Surrogate-model predictions

orthorhombic IrSi(010) on a hexagonal TaB2(0001) substrate by ML-predicted r2SCAN+rVV10 -> work of separation (WoS) 4.94 J/m2
P6/mmm TaB2(0001) on P63/mmc Zr(0001) by ML-predicted r2SCAN+rVV10 -> work of separation (WoS) 6.68 J/m2
monazite-structured LaPO4(010)/Sn(100) interface by ML-predicted r2SCAN+rVV10 (remark: this method failed a lab check: a work of adhesion's change between two substrates) -> interfacial cleavage energy 0.37 J/m2
M'-type GdTaO4(001) on a cubic GaAs(110) substrate by ML-predicted r2SCAN+rVV10 -> work of separation (WoS) 0.66 J/m2
cubic FeNi3(110) on an AlB2-type ThNi2(0001) substrate by ML-predicted r2SCAN+rVV10 -> work of separation (WoS) 4.92 J/m2
tetragonal Mo3B2(100) on an α-Li3N(10-10) substrate by ML-predicted r2SCAN+rVV10 (remark: this method failed a lab check: work of separation) -> work of separation (WoS) 2.82 J/m2
rhombohedral NdAlO3(0001) on a hexagonal LiO(0001) substrate by ML-predicted r2SCAN+rVV10 -> work of separation (WoS) 1.37 J/m2
trigonal MgBe2N2(0001) on a rhombohedral AlF3(01-12) substrate by ML-predicted r2SCAN+rVV10 -> work of separation (WoS) 0.43 J/m2
monoclinic Pd5B2(100) on a tetragonal CuAl2(110) substrate by ML-predicted r2SCAN+rVV10 -> work of separation (WoS) 3.56 J/m2
Fm-3m Co(111) on R-3m Sr3V2O8(0001) by ML-predicted r2SCAN+rVV10 (remark: this method failed a lab check: work of separation) -> work of separation (WoS) 0.59 J/m2
hexagonal Ti(10-10) on a rhombohedral Sr2NI(10-14) substrate by ML-predicted r2SCAN+rVV10 (remark: this method failed a lab check: work of separation) -> work of separation (WoS) 1.83 J/m2
fcc Cu(110) on a trigonal ZrS2(0001) substrate by ML-predicted r2SCAN+rVV10 (remark: this method failed a lab check: work of separation) -> work of separation (WoS) 1.22 J/m2
H-phase Ti2AlN(0001) on an orthorhombic ZrSi(010) substrate by ML-predicted r2SCAN+rVV10 -> work of separation (WoS) 4.56 J/m2
antiperovskite Ti3AlC(100) on a tetragonal Pt2Si(112) substrate by ML-predicted r2SCAN+rVV10 -> work of separation (WoS) 3.55 J/m2
tetragonal Cr5B3(112) on a hexagonal Nd(0001) substrate by ML-predicted r2SCAN+rVV10 -> work of separation (WoS) 3.55 J/m2
L12 VRh3(110) on a spinel MgSc2S4(110) substrate by ML-predicted r2SCAN+rVV10 (remark: this method failed a lab check: work of separation) -> work of separation (WoS) 2.31 J/m2
α-Ta(110) on a corundum-type Cr2O3(0001) substrate by ML-predicted r2SCAN+rVV10 (remark: this method failed a lab check: work of separation) -> work of separation (WoS) 2.82 J/m2
orthorhombic TiGe2(010) on a cubic CsAu(100) substrate by ML-predicted r2SCAN+rVV10 (remark: this method failed a lab check: work of separation) -> work of separation (WoS) 1.23 J/m2
litharge-structured SnO(001)/Ru(0001) interface by ML-predicted r2SCAN+rVV10 (remark: this method failed a lab check: a work of adhesion's change between two substrates) -> interfacial cleavage energy 1.85 J/m2
fcc Cu(100) on a cubic ScPt3(100) substrate by ML-predicted r2SCAN+rVV10 -> work of separation (WoS) 3.6 J/m2
rhombohedral Al4C3(0001) on an orthorhombic SiSe2(100) substrate by ML-predicted r2SCAN+rVV10 -> work of separation (WoS) 0.3 J/m2
Pm-3m SrTl(111) on Fm-3m Al(111) by ML-predicted r2SCAN+rVV10 -> work of separation (WoS) 1.4 J/m2
P63/mmc Cr2AlC(0001) on I4/mmm Y2BiO2(001) by ML-predicted r2SCAN+rVV10 -> work of separation (WoS) 2.86 J/m2
Pm-3m LaPd3(100) on C2/m NbSb2(20-1) by ML-predicted r2SCAN+rVV10 -> work of separation (WoS) 2.51 J/m2
rhombohedral PdCoO2(01-12) on a cubic Laves phase LuIr2(111) substrate by ML-predicted r2SCAN+rVV10 -> work of separation (WoS) 3.19 J/m2
Fm-3m PbSe(100) on Fdd2 Ba3P4(110) by ML-predicted r2SCAN+rVV10 -> work of separation (WoS) 0.67 J/m2
Zn(0001) on MoO2(−101) (tugarinovite structure) by ML-predicted r2SCAN+rVV10 (remark: this method has passed no lab check, and failed one on pairs that react) -> interfacial cleavage energy 0.77 J/m2
cubic ThO2(111) on a trigonal Pd3P2S8(0001) substrate by ML-predicted r2SCAN+rVV10 -> work of separation (WoS) 0.21 J/m2
α-Ga(100) on a hexagonal Ru7B3(0001) substrate by ML-predicted r2SCAN+rVV10 -> work of separation (WoS) 4.04 J/m2
cubic Rb2Te(111) on a rhombohedral B6P(0001) substrate by ML-predicted r2SCAN+rVV10 -> work of separation (WoS) 0.69 J/m2
cubic SnF3(100) on a cubic InP(110) substrate by ML-predicted r2SCAN+rVV10 -> work of separation (WoS) 0.53 J/m2
W(110) on RuB2(210) (ruthenium diboride structure) by ML-predicted r2SCAN+rVV10 (remark: this method has passed no lab check, and failed one on pairs that react) -> interfacial cleavage energy 4.79 J/m2